Estimated by a model fitted to DFT

| compound | symmetry | case | functional | result |
|---|---|---|---|---|
| Hf0.5Zr0.5O2 in hafnia's polar orthorhombic form, with Hf and Zr in alternate (001) planes | - | Au interstitial, q = +2 | ML-r2SCAN | energy barrier for diffusion (excluding formation) 1.69 eV |
| MgO | - | Ge(Mg) diffusing via V(Mg), q = 0, rock-salt | ML-HSE06 | migration barrier 2.65 eV |
| 3C-SiC | - | W_int in the 0 charge state | estimated HSE06 | energy barrier for diffusion (excluding formation) 2.34 eV |
| In2O3 | Ia-3 | +2 state of the interstitial W atom, bixbyite | ML-predicted r2SCAN | migration barrier 1.89 eV |